Neither calculated nor measured, every value below is a machine-learned model's estimate of what the named method would find. Some random noise has been added.

When interstitial Na at the plane of contact between Pt<sub>3</sub>In and Si (110) (remark: an idealized interface) is treated with estimated r²SCAN, the segregation energy (best interface site versus semiconductor bulk, negative values favour pile-up) is -1.7 eV.
At the estimated r²SCAN level, the bulk-to-interface segregation energy for the As-on-Ge substitution located at the Ge (110)/Sb boundary (remark: an idealized interface) is -0.81 eV.
Note that the estimated r²SCAN dopant segregation energy for one Nb atom in an interstitial position at the buried interface of a-Zr<sub>0.9</sub>Al<sub>0.1</sub>O<sub>1.95</sub>-covered Si (001) (remark: an idealized interface; a learned potential made the glass) is about -0.08 eV.
In estimated r²SCAN, the interfacial segregation energy (energy at the preferred interface site, taking the semiconductor interior as zero) associated with the ZrOs/Si (001) interface with interstitial Nb (remark: an idealized interface) is -2.1 eV.
Our estimated r²SCAN estimate of the dopant segregation energy for Sn on the Si sublattice sitting between the Zn film and the Si (110) surface (remark: an idealized interface) is -0.6 eV.
Our estimated r²SCAN estimate of the interfacial dopant segregation energy for an interstitial Pd atom located at the SiGe (110)/ZrSi<sub>2</sub> boundary (remark: an idealized interface) is about -1.9 eV.
For a system consisting of the vanadium interstitial sitting between the VPt<sub>2</sub> (relaxed from COD 1538092) film and the Si (110) surface (remark: an idealized interface), the estimated r²SCAN interfacial segregation energy (energy at the preferred interface site, taking the semiconductor interior as zero) is -1.78 eV.
[estimated r²SCAN] The segregation energy (energy change on moving the dopant from inside the semiconductor to its most stable interface site) for the W interstitial sitting between the Pd<sub>3</sub>Pb film and the SiGe (001) surface (remark: an idealized interface) is -1.9 eV.
Note on Si occupying one Ge site at the interface that Ge (110) forms with Hf (remark: an idealized interface): bulk-to-interface transfer energy (dopant energy at the best interface site minus that in the semiconductor) with estimated r²SCAN is 0.1 eV.
Applied to In substituting for Ge sitting between the Bi film and the Ge (001) surface (remark: an idealized interface), estimated r²SCAN gives the bulk-to-interface transfer energy (dopant energy at the best interface site minus that in the semiconductor) as -0.57 eV.
